Surrogate-model predictions

{"formula": "V3Sn(110)/Ta3B2(100) stack", "xc": "estimated r2SCAN+rVV10", "W_sep [J/m²]": 6.17}